1. InAs$_{1-x}$Sb$_x$ (x = 0.0625)/In$_{0.25}$Al$_{0.75}$As$_{0.25}$Sb$_{0.75}$ interface, (110) orientation, at the in-plane lattice constant of InAs$_{0.8125}$P$_{0.1875}$: ML-HSE06+SOC (remark: this method failed a lab check) valence band offset ΔE$_v$ (positive if lower in In$_{0.25}$Al$_{0.75}$As$_{0.25}$Sb$_{0.75}$) -0.16 eV
2. GaAs$_{1-x}$Sb$_x$ (x = 0.625)/GeSe interface, (110) orientation, at the in-plane lattice constant of GaSb: ML-HSE06+SOC (remark: this method failed a lab check) valence band offset ΔE$_v$ (positive if lower in GeSe) 0.37 eV